# Estimates from a network trained on simulations for known or invented materials (not first-principles results)

amorphous Sb62Zn21Ga17 oxide was studied in ML-r²SCAN (remark: a learned potential made the glass), where its static relative permittivity ε_r equals 14.0.
Within ML-r²SCAN, monoclinic Sr₄CaMgAl₄N₈ (C2) is found to have an estimated band gap of 2.79 eV.
hexagonal EuCdSn (P6₃mc) was studied in ML-r²SCAN, where its E_f equals -0.65 eV per atom.
orthorhombic Sb₂Ir₃RhO₈ (Ima2) was studied in ML-r²SCAN, where its B_0 equals 155 GPa.
Within ML-r2SCAN+rVV10, the (001) surface of tetragonal NbReO₆ (P-42₁m) is found to have an ionization energy of 8.31 eV.
Within ML-r²SCAN, the (Li_Pd + Pd_Li) defect complex in monoclinic Li₂PdGeS₄ (Pc) (charge: 0) is found to have an antisite pair formation energy (nearby sites) of 0.41 eV.
Within ML-r²SCAN, amorphous Co64Mo20B16 (remark: a learned potential made the glass) is found to have a per-atom formation energy of 0.11 eV per atom.
Within ML-r²SCAN, Sc3PdN (Pnma) is found to have an E_f of -1.25 eV per atom.